CsLiH6C8O8 (space group P-1); ML-DFT (r2SCAN); bandgap (r2SCAN, SOC not included) 3.0 eV
(NH4)2PdCl6 (ammonium hexachloropalladate(IV)) (space group #14); ML-r²SCAN + spin-orbit coupling; conduction-band spin-splitting constant α 0.000 eV Å
ZnTiSiO5 (space group #9); ML-r²SCAN shifted to the HSE06 gap; maximum theoretical PV efficiency for a 0.5-micrometer-thick absorber (direct absorption only) 0 %
YRhAu (space group #62); ML-DFT (r2SCAN); imaginary part of the dielectric constant due to interband transitions at 1.25 eV 27